| crystal | functional | remark | work of separation [J/m^2] |
|---|---|---|---|
| AgMg(110) deposited on Ta-terminated tungsten carbide-type TaN(10−12) | ML-r²SCAN+rVV10 | this method failed a lab check | 2.69 |
| Pb(111) on TiO2-ended BaTiO3(001) (cubic perovskite structure) | ML-r²SCAN+rVV10 | this method failed a lab check | 0.63 |